* Cs2MgCl4 [Pnma], (010) surface, from the bulk band edges: ML-DFT-HSE06 E_vac − E_VBM 8.0 eV
* monoclinic Cd3 K1 Li1 O4(001) surface [Cm, #8], from the bulk band edges: ML-DFT-HSE06 E_vac − E_VBM 4.4 eV
* orthorhombic Cd1 S3 Zn2(110) surface [Cmc2_1, #36], from the bulk band edges: ML-DFT-HSE06 E_vac − E_VBM 6.7 eV
* Mg3MnN3 [Cmcm], (010) surface, from the bulk band edges: ML-DFT-HSE06 E_vac − E_VBM 4.1 eV